Machine-learning estimates, not calculations

With surrogate r2SCAN+rVV10, we obtain for rhombohedral RbDyO₂(10-14) on tetragonal tellurium dioxide (110) a work of separation of 1.2 J/m².

With surrogate r2SCAN+rVV10, we obtain for Fm-3m Ca(110) on I4/mcm Cr5B3(001) a work of separation of 2.64 J/m².

Calculations on cubic sodium(111) on hexagonal Ti₂AlN(0001) with surrogate r2SCAN+rVV10 yield a work of separation of 1.55 J/m².

With surrogate r2SCAN+rVV10, we obtain for Ag(111) on V-ended VB2(0001) (aluminium diboride structure) (remark: this method has passed no lab check, and failed one on pairs that react) a work of separation of 3.26 J/m².

With surrogate r2SCAN+rVV10, we obtain for monoclinic Ta₂Se₃(10-1) on cubic palladium(110) a work of separation of 1.71 J/m².

With surrogate r2SCAN+rVV10, we obtain for rhombohedral zinc hexafluorostannate (01-12) on trigonal Cs₂PtC₂(10-10) a work of separation of 0.72 J/m².

Calculations on R-3m MoB2(10-11) on I-4 Ni3P(110) with surrogate r2SCAN+rVV10 yield a work of separation of 3.72 J/m².

Calculations on orthorhombic Ba₅Sb₄(100) on cubic aluminum arsenide (100) with surrogate r2SCAN+rVV10 yield a work of separation of 1.2 J/m².

Calculations on tungsten(100) (Im-3m) on tetragonal Zr₃Te(100) with surrogate r2SCAN+rVV10 yield a work of separation of 4.13 J/m².

With surrogate r2SCAN+rVV10, we obtain for cubic zirconium dodecaboride (111) on cubic LaZn(111) a work of separation of 4.07 J/m².

Calculations on trigonal GST(0001) on rhombohedral KNdS₂(0001) with surrogate r2SCAN+rVV10 yield a work of separation of 0.27 J/m².

With surrogate r2SCAN+rVV10, we obtain for the interface between CuZn(110) and ilmenite-structured magnesium titanate (0001) (remark: this method failed a lab check: a work of adhesion's change between two substrates) a work of separation of 0.77 J/m².

Calculations on tetragonal Nb₅Se₄(110) on orthorhombic Y₄C₅(110) with surrogate r2SCAN+rVV10 yield a work of separation of 1.47 J/m².

With surrogate r2SCAN+rVV10, we obtain for cubic PdGa(100) on cubic nickel(100) a work of separation of 4.06 J/m².

With surrogate r2SCAN+rVV10, we obtain for P-6m2 WC(10-10) on Pm-3m PrB6(111) a work of separation of 3.01 J/m².

With surrogate r2SCAN+rVV10, we obtain for trigonal CaZn₂As₂(0001) on cubic strontium sulfide (100) a work of separation of 0.59 J/m².

Calculations on cubic ruthenium aluminide (110) on rhombohedral bismuth triiodide (01-12) with surrogate r2SCAN+rVV10 (remark: this method failed a lab check: work of separation) yield a work of separation of 1.32 J/m².

Calculations on cubic TiW(110) [bcc (110)] on rhombohedral Ba₃As₂O₈(01-12) with surrogate r2SCAN+rVV10 (remark: this method failed a lab check: work of separation) yield a work of separation of 1.27 J/m².

With surrogate r2SCAN+rVV10, we obtain for hexagonal molybdenum monocarbide (11-20) on cubic Ni₃Ge(111) a work of separation of 3.97 J/m².

With surrogate r2SCAN+rVV10, we obtain for P-3m1 Ag2F(10-10) on Pnma Ni2Ge(101) a work of separation of 1.7 J/m².

Calculations on I4/mmm MoSi2(101) on I41/amd Sn(101) with surrogate r2SCAN+rVV10 yield a work of separation of 1.8 J/m².

Calculations on I4/mcm CuAl2(110) on Pm-3m BaSnO3(100) with surrogate r2SCAN+rVV10 (remark: this method failed a lab check: work of separation) yield a work of separation of 2.43 J/m².

Calculations on titanium dioxide (110) (P4₂/mnm) on cubic magnesium germanide (110) with surrogate r2SCAN+rVV10 yield a work of separation of 1.74 J/m².

Calculations on tetragonal tantalum arsenide (101) on hexagonal Ta₄AlC₃(0001) with surrogate r2SCAN+rVV10 yield a work of separation of 3.83 J/m².

With surrogate r2SCAN+rVV10, we obtain for Im-3m Cs(110) on F-43m YNiSb(110) (remark: this method failed a lab check: work of separation) a work of separation of 0.77 J/m².

Calculations on I41/amd Sn(110) on I-42d CuBSe2(101) with surrogate r2SCAN+rVV10 (remark: this method failed a lab check: work of separation) yield a work of separation of 1.06 J/m².

Calculations on cubic nickel monoaluminide (110) on rhombohedral tellurium trioxide (01-12) with surrogate r2SCAN+rVV10 (remark: this method failed a lab check: work of separation) yield a work of separation of 4.66 J/m².

With surrogate r2SCAN+rVV10, we obtain for hexagonal hafnium(0001) on hexagonal InGaO₃(0001) (remark: this method failed a lab check: work of separation) a work of separation of 4.56 J/m².

With surrogate r2SCAN+rVV10, we obtain for tetragonal Zr₃Te(100) on cubic cadmium fluoride (110) (remark: this method failed a lab check: work of separation) a work of separation of 2.48 J/m².

Calculations on I4/mmm SnF4(001) on Pnma BaCl2(100) with surrogate r2SCAN+rVV10 yield a work of separation of 0.21 J/m².

Calculations on cubic dysprosium dihydride (110) on cubic nickel disilicide (111) with surrogate r2SCAN+rVV10 yield a work of separation of 1.81 J/m².

Calculations on cubic lead sulfide (100) on hexagonal cadmium selenide (10-10) with surrogate r2SCAN+rVV10 yield a work of separation of 0.41 J/m².